# Learned estimates of DFT results for real and hypothetical materials

CaZn2BeO4 in Pmn21 by ML-r²SCAN → estimated band-gap energy 2.79 eV
MnInSiO5 in Pnnm by ML-r²SCAN → shear modulus of elasticity 56 GPa
ZnGeO2 in Pna21, neutral Zn vacancy, Zn-rich by ML-r²SCAN → defect formation enthalpy ΔHf 3.48 eV
(110) NpRbSI₄ surface in P4/n by ML-r²SCAN → ionisation energy 6.08 eV
Na2HfNb4Cu2O15 in P21/c by ML-r²SCAN → shear modulus of elasticity 78 GPa
ordered Mg₀.₅Hg₀.₅O in P3m1 by ML-r²SCAN → average linear thermal expansivity at room temperature 5.5 ppm/K
amorphous Al₂O₃/TiO₂-doped SiO₂ (17.6 mol% Al₂O₃ and 5.9 mol% TiO₂) by ML-r²SCAN (remark: a learned potential made the glass) → formation energy E_f -2.97 eV atom⁻¹
LaSn3 on Ge(001) by ML-r²SCAN → interfacial energy 0.28 J m-2
amorphous HfO₂/Sc₂O₃-doped SiO₂ (11.2 mol% HfO₂ and 1.5 mol% Sc₂O₃) by ML-r2SCAN+rVV10 (remark: a learned potential made the glass) → ΔEf -3.05 eV atom⁻¹
Pd₂Ge/Ge (001) interface by ML-r²SCAN → interfacial energy 0.86 J m-2
a-As₃₅S₂₅Se₂₀Ga₁₂Ge₈ by an ML model of a learned potential → ρ 4.00 g/cm3
AlPtNaO₄ in Imma by ML-r²SCAN → effective hole mass 2.25 m_e
crystalline Sc on an a-Al₂O₃ substrate by ML-r²SCAN (remark: a learned potential made the glass) → unrelaxed W_sep 4.69 J m-2
(001) SnTi₃N surface in Fddd by ML-r²SCAN → work function Φ 3.92 eV
amorphous ZnO-doped P₂O₅ (18.2 mol% ZnO) by ML-r2SCAN with HSE06's shift (remark: a learned potential made the glass; this method failed a lab check) → estimated band gap energy by the Tauc method 6.91 eV
Mo₂N/ZnTe (001) interface by ML-r²SCAN → interfacial energy 1.15 J m-2
NbMo2 in Fd-3m by ML-r²SCAN → shear modulus of elasticity 74 GPa
Ir₃Zn on an a-ZrO₂ substrate, with 7 O/nm² at the interface by ML-r²SCAN (remark: a learned potential made the glass) → unrelaxed W_sep 2.59 J m-2
PbZr₀.₇₅Ti₀.₂₅O₃/SrSnO₃, coherently strained to (001)-oriented PbSnO₃ by an ML model of a dielectric-dependent hybrid + spin-orbit coupling (remark: this method failed a lab check) → valence band offset (first layer relative to the second layer) 1.46 eV
Os₅Ni₅Nb₃Ti₂ in Cmcm by ML-r2SCAN+rVV10 → estimated band-gap energy 0.00 eV
(011) Fe₉Ga₅La₄C₄ surface in C222 by ML-r²SCAN → hydrogen adsorption energy calculated with the r²SCAN functional -0.75 eV
VAlY₂O₆ in P2₁/c by ML-HSE → ε∞ 4.11
CaZnAs in C2/m by ML-HSE → estimated band-gap energy 0.86 eV
stannite-type copper zinc silicon selenide by ML-r2SCAN+rVV10 → isotropic average of the lattice thermal conductivity tensor at room temperature without isotopic disorder (phonon Boltzmann equation, r2SCAN meta-GGA) 5.8 W m-1 K-1